Surrogate-model predictions

compound; method; remark; work of separation [J m-2]
I4/m Ti4O5(101) on Im-3m W(110); ML-predicted r2SCAN+rVV10; -; 4.14
Pm-3m ScRh3(100) on I41/a SrMoO4(001); ML-predicted r2SCAN+rVV10; this method failed a lab check: work of separation; 1.54
Fm-3m HoTe(100) on Pm-3m PdCu3(110); ML-predicted r2SCAN+rVV10; -; 2.16
P63/mmc Ru(10-10) on I4/mcm Zr2Ni(101); ML-predicted r2SCAN+rVV10; -; 5
L21 Co2FeAl(110)/cubic Tl2PtCl6(110); ML-predicted r2SCAN+rVV10; this method failed a lab check: work of separation; 1.28
Cmce Ga(100) on P63/mmc NiSb(10-10); ML-predicted r2SCAN+rVV10; -; 1.34
tetragonal SnO2(110)/cubic ErAuSn(110); ML-predicted r2SCAN+rVV10; -; 2.25
Nb(110) on a Ta2O5(110) substrate; ML-predicted r2SCAN+rVV10; this method failed a lab check: a work of adhesion's change between two substrates; 2.03
cubic LaPt2(100)/monoclinic LaTaO4(001); ML-predicted r2SCAN+rVV10; this method failed a lab check: work of separation; 1.93
cubic CoAl(110)/antiperovskite Ti3AlN(110); ML-predicted r2SCAN+rVV10; -; 4.32
tetragonal ZrH2(101)/tetragonal NbPd3(101); ML-predicted r2SCAN+rVV10; -; 2.72
WC-type ZrTe(11-20)/tetragonal V5Si3(100); ML-predicted r2SCAN+rVV10; -; 2.65
P42/mnm MoO2(101) on Fdd2 Au2O3(010); ML-predicted r2SCAN+rVV10; this method failed a lab check: work of separation; 2.49
rhombohedral Zr3O(0001)/hexagonal Pd2Si(11-21); ML-predicted r2SCAN+rVV10; -; 3.93
Pnma SrZrO3(010) on I4mm Pb2ZrTiO6(110) [perovskite (100)]; ML-predicted r2SCAN+rVV10; -; 2.93
Pm-3m VRh3(111) on P63/mmc C(0001); ML-predicted r2SCAN+rVV10; -; 0.69
Fm-3m InTe(111) on R-3m Bi(01-15); ML-predicted r2SCAN+rVV10; -; 0.72
Be(0001) on a LaB6(111) substrate; ML-predicted r2SCAN+rVV10; this method has passed no lab check, and failed one on pairs that react; 2.16
cubic NbO(100)/tetragonal RbN3(112); ML-predicted r2SCAN+rVV10; this method failed a lab check: work of separation; 0.79
MAX-phase Zr2InN(10-10)/monoclinic In2Ge2O7(010); ML-predicted r2SCAN+rVV10; this method failed a lab check: work of separation; 2.18
Au(001) on SrF2(110) (fluorite structure); ML-predicted r2SCAN+rVV10; this method failed a lab check: a work of adhesion's change between two substrates; 0.52
fcc Rh(110)/trigonal SiO2(10-11); ML-predicted r2SCAN+rVV10; this method failed a lab check: work of separation; 2.27
Al(001) on a MoN(10−10) substrate; ML-predicted r2SCAN+rVV10; this method has passed no lab check, and failed one on pairs that react; 2.36
P42/nmc ZrO2(101) on P-3m1 MgO2H2(0001); ML-predicted r2SCAN+rVV10; -; 0.52